Estimates, from a fitted model

For each compound: ML-estimated high-frequency dielectric constant; ML-estimated enthalpy of formation [eV/atom]; ML-estimated thermal conductivity [W/(m K)]
Fe0.91Cu0.09Cr2S4 [Fd-3m] = 12, -0.73, 2.67
ZrNF = 5.2, -2.80, 6.5
Rb2Co(SeS3)2 = 4.9, -0.62, 0.93
Cs0.2Rb0.8F = 2.0, -2.87, 1.02
BiAlSSe2 = 10, -0.71, 0.91
SrAg2SnS4 = 6.1, -0.86, 0.63
Rb0.96Cs0.04Cl = 2.2, -2.24, 2.10
Pb0.76Sn0.24Se [Fm-3m] = 26, -0.48, 1.43
Er2Be2GeS7 = 5.8, -1.49, 1.75
Al3TlS6 = 4.8, -1.14, 1.04
In2CuS4 = 7.8, -0.64, 1.97
SrV2MnO8 = 4.5, -2.49, 2.37
Fe0.66Cu0.34Cr2S4 = 12, -0.80, 2.87
Nd2Fe2S1.99N0.01O3 = 6.0, -2.35, 2.63
Ba2Mg2Co12O22 = 5.5, -1.69, 4.12
MnWN2O9 = 3.2, -1.06, 1.58
SrSi7As10 = 11, -0.26, 2.91
BaInO4Y = 4.1, -2.98, 2.45
NaGaSe2 = 5.4, -1.02, 1.62
CdPr4As4S = 11, -1.52, 1.65
Rb3Cr2B2Br6Cl9 = 3.0, -1.42, 0.58
K0.98Cs0.02F = 1.8, -2.95, 4.87
CsAlI4 = 3.3, -1.22, 0.439
V4GeO8 = 5.9, -2.44, 4.05
Sr2MoCd2I2O12 = 3.7, -1.72, 0.99
Pb0.3Sn0.7Te = 44, -0.33, 2.02
SrAl2B2S7 = 4.5, -1.19, 1.43
Te0.93Se0.07 = 25, -0.02, 1.22
NaAlC2N4 [Pbcn] = 3.1, -0.52, 6.0
Ni2Cu(ClO)2 = 4.4, -1.08, 4.21
Si2IrCl11 = 3.1, -1.17, 1.25
Cu3MnS2(BS3)2 = 6.9, -0.48, 1.97